Values estimated by a neural network for possibly hypothetical materials (not first-principles results)

ML-r²SCAN+rVV10 gives bilayer Nb3Cl8 (remark: this method failed a lab check) an ideal work of separation of 0.232 J m⁻².
ML-r²SCAN+rVV10 predicts that bilayer BiS2 (remark: this method failed a lab check) has an ideal work of separation of 0.374 J m⁻².
ML-r²SCAN+rVV10 predicts that bilayer CoGe2N2S2 (remark: this method failed a lab check) has an ideal work of separation of 0.290 J m⁻².
ML-r²SCAN+rVV10 gives bilayer ThTe2I2 (remark: this method failed a lab check) an ideal work of separation of 0.214 J m⁻².
ML-r²SCAN+rVV10 predicts that bilayer NbCoTe3 (remark: this method failed a lab check) has an ideal work of separation of 0.344 J m⁻².
ML-r²SCAN+rVV10 gives bilayer Ca2CuTe2I2 (remark: this method failed a lab check) an ideal work of separation of 0.242 J m⁻².
ML-r²SCAN+rVV10 gives bilayer Zn3In2S6 (remark: this method failed a lab check) an ideal work of separation of 0.501 J m⁻².
ML-r²SCAN+rVV10 predicts that bilayer NiS2 (remark: this method failed a lab check) has an ideal work of separation of 0.448 J m⁻².
ML-r²SCAN+rVV10 predicts that bilayer MoCu2Se4 (remark: this method failed a lab check) has an ideal work of separation of 0.316 J m⁻².
ML-r²SCAN+rVV10 predicts that bilayer HfTeS (remark: this method failed a lab check) has an ideal work of separation of 0.278 J m⁻².
ML-r²SCAN+rVV10 gives bilayer AlSiTe3 (remark: this method failed a lab check) an ideal work of separation of 0.246 J m⁻².
ML-r²SCAN+rVV10 predicts that bilayer Nb2SiSe4 (remark: this method failed a lab check) has an ideal work of separation of 0.331 J m⁻².
ML-r²SCAN+rVV10 predicts that bilayer Cr3O4 (remark: this method failed a lab check) has an ideal work of separation of 0.393 J m⁻².
ML-r²SCAN+rVV10 gives bilayer AgVP2Se6 (remark: this method failed a lab check) an ideal work of separation of 0.263 J m⁻².
ML-r²SCAN+rVV10 predicts that bilayer NbTe2I2 (remark: this method failed a lab check) has an ideal work of separation of 0.238 J m⁻².
ML-r²SCAN+rVV10 gives bilayer FeI2 (remark: this method failed a lab check) an ideal work of separation of 0.216 J m⁻².
ML-r²SCAN+rVV10 predicts that bilayer TiTe5 (remark: this method failed a lab check) has an ideal work of separation of 0.291 J m⁻².
ML-r²SCAN+rVV10 gives bilayer Hg(OH)2 (remark: this method failed a lab check) an ideal work of separation of 0.545 J m⁻².
ML-r²SCAN+rVV10 predicts that bilayer MnS2 (remark: this method failed a lab check) has an ideal work of separation of 0.301 J m⁻².
ML-r²SCAN+rVV10 gives bilayer ZrBr (remark: this method failed a lab check) an ideal work of separation of 0.277 J m⁻².
ML-r²SCAN+rVV10 predicts that bilayer VGe3 (remark: this method failed a lab check) has an ideal work of separation of 0.405 J m⁻².
ML-r²SCAN+rVV10 predicts that bilayer Nb2NiS6 (remark: this method failed a lab check) has an ideal work of separation of 0.340 J m⁻².
ML-r²SCAN+rVV10 gives bilayer CdSeO3(H2O) (remark: this method failed a lab check) an ideal work of separation of 0.256 J m⁻².
ML-r²SCAN+rVV10 gives bilayer AuLiCl4 (remark: this method failed a lab check) an ideal work of separation of 0.213 J m⁻².
ML-r²SCAN+rVV10 gives bilayer MgBiTe3 (remark: this method failed a lab check) an ideal work of separation of 0.318 J m⁻².
ML-r²SCAN+rVV10 predicts that 2L black P (remark: this method failed a lab check) has an ideal work of separation of 0.374 J m⁻².
ML-r²SCAN+rVV10 gives bilayer HfNCl (remark: this method failed a lab check) an ideal work of separation of 0.251 J m⁻².
ML-r²SCAN+rVV10 predicts that bilayer PaSe3 (remark: this method failed a lab check) has an ideal work of separation of 0.341 J m⁻².
ML-r²SCAN+rVV10 predicts that bilayer YGaI (remark: this method failed a lab check) has an ideal work of separation of 0.236 J m⁻².
ML-r²SCAN+rVV10 gives bilayer SiTeCl (remark: this method failed a lab check) an ideal work of separation of 0.192 J m⁻².
ML-r²SCAN+rVV10 gives bilayer SrSnF4 (remark: this method failed a lab check) an ideal work of separation of 0.334 J m⁻².
ML-r²SCAN+rVV10 gives bilayer Cd(OH)2 (remark: this method failed a lab check) an ideal work of separation of 0.549 J m⁻².